Rough figures, taken from calculations and perturbed at random

2H-WS2 (space group P63/mmc), Re_W substitution paired with a H interstitial by approximate HSE06 (remark: the donor level of Re_W is probably too deep) -> association energy for Re_W(+1) + H_i(+1) → Re_W–H_i(+2) -0.39 eV
4H-SiC (space group P63mc), single Ga atom replacing Si adjacent to Ga substituting for Si by approximate HSE06 -> Fermi-level-dependent binding energy at mid-gap -0.11 eV
beta-Ga2O3 (space group C2/m), C_O-Li_i complex by approximate HSE06 -> neutral binding energy 0.64 eV
cubic BN, substitutional Si on the B sublattice paired with a H interstitial by approximate HSE06 -> binding energy at E_F = the conduction band's bottom 2.34 eV
monoclinic HfO2, tungsten in place of one hafnium atom paired with a H_i interstitial by approximate HSE06 -> binding energy (attraction positive) for W_Hf(0) + H_i(+1) → W_Hf–H_i(+1) -0.22 eV
orthorhombic NiSi, substitutional Mo on the Ni sublattice diffusing with a Ni vacancy by approximate r2SCAN -> migration enthalpy (along [0 1 0]) 2.66 eV
germanium, 1NN complex of B occupying one Ge site with Ga substituting for Ge by approximate HSE06 -> binding energy in the neutral charge state -0.41 eV
wurtzite AlN, first-neighbour pair formed by one S atom in place of a host N atom and the S_N substitutional defect by approximate HSE06 -> binding energy of the neutral pair -0.04 eV
diamond cubic Si (space group Fd-3m), Se on the Si site paired with Se replacing a Si atom by approximate HSE06 -> binding energy (positive if they attract) (Fermi level at the conduction band's bottom) 1.35 eV
monoclinic ZrO2, Sr on Zr's site next to interstitial F by approximate HSE06 (remark: Sr_Zr–F_i(0) can rearrange into a lower defect; the host may rearrange around Sr_Zr–F_i(0); Sr_Zr–F_i can rearrange into a lower defect; the host may rearrange around Sr_Zr(+2); F_i(+1) can rearrange into a lower defect; F_i can rearrange into a lower defect) -> pair binding energy for a Fermi level at the host's own trapped hole's level 0.84 eV
α-quartz SiO2, C_O substitutional defect directly beside the V_O defect by approximate HSE06 (remark: C_O–v_O(+1) has rearranged away from the named sites; C_O–v_O(0) has rearranged away from the named sites) -> position of the +1/0 level above the VBM 3.48 eV
HfZrO4 (space group Pc), nearest-neighbor pair of a V_Zr vacancy and a W_Hf substitution, an ordered alloy by approximate HSE06 (remark: some electrons of W_Hf–v_Zr(-7) may be the host's own; W_Hf–v_Zr(-7) may not be converged; a level of W_Hf–v_Zr may be missing) -> transition level above valence band (-4/-7) 5.55 eV
wurtzite GaN, vacancy on the N sublattice directly beside C substituting for Ga by approximate HSE06 (remark: C_Ga–v_N can rearrange into a lower defect) -> defect-pair binding energy for C_Ga(+1) + v_N(0) → C_Ga–v_N(+1) 1.86 eV
rutile SnO2, substitutional F on the O site immediately neighbouring substitutional Zn on the Sn site by approximate HSE06 -> +1/0 level below the conduction band minimum 1.95 eV
quartz-type GeO2, Hf on the Ge site next to an Y atom occupying a Ge site by approximate HSE06 (remark: Hf_Ge–Y_Ge(0) is lower with its parts further apart; the host may rearrange around Hf_Ge–Y_Ge(+1); a lower state of Hf_Ge–Y_Ge(+1) may be missing) -> +1/0 charge-state transition energy above the VBM 1.11 eV
rutile TiO2 (space group P42/mnm), Nb in place of one Ti atom paired with a vacant Ti site by approximate HSE06 (remark: sensitive to the host's soft mode) -> energy released by the reaction Nb_Ti(+1) + v_Ti(-4) → Nb_Ti–v_Ti(-3) 0.05 eV
2H-MoS2 (space group P63/mmc), nearest-neighbour pair of F at a site normally held by S and the H_i defect by approximate HSE06 -> binding energy (positive if they attract) (Fermi level at the valence band's top) -0.14 eV
α-Al2O3, Ge_Al-Zn_Al pair by approximate HSE06 -> +2/+1 ionization level above the VBM 0.23 eV
zinc-blende GaAs (space group F-43m), B on Ga's site next to a vacancy of Ga by approximate HSE06 (remark: B_Ga–v_Ga can rearrange into a lower defect; v_Ga can rearrange into a lower defect) -> binding energy of the pair in charge state 0 0.55 eV
wurtzite ZnO, N on O's site next to S on O's site by approximate HSE06 (remark: N_O–S_O(+4) may not be converged; N_O–S_O can rearrange into a lower defect; the host may rearrange around N_O(+3)) -> fixed-charge binding energy (q = +4) 1.41 eV
rhombohedral LaAlO3 (space group R-3c), Mg_Al substitutional defect and Si at a site normally held by Al on neighbouring sites by approximate HSE06 -> binding energy (positive if they attract) (Mg_Al(+1) + Si_Al(+1) → Mg_Al–Si_Al(+2)) 0.3 eV
ZnS (space group F-43m), vanadium migration by the interstitial mechanism, zinc-blende, charge +2, unpaired electrons: 3 by approximate r²SCAN (remark: By the program's test, r2SCAN's top is a crossing of two electronic states, and not a smooth saddle) -> 3D migration barrier 1.76 eV
C (space group Fd-3m), nearest-neighbor pair of a C atom at an interstitial site and Mg replacing a C atom by approximate HSE06 -> binding energy (positive if they attract) (Mg_C(-2) + C_i(0) → Mg_C–C_i(-2)) 2.69 eV
orthorhombic Si2N2O, single O vacancy and the O vacancy side by side by approximate HSE06 -> binding energy (positive if they attract) (Fermi level at mid-gap) -0.2 eV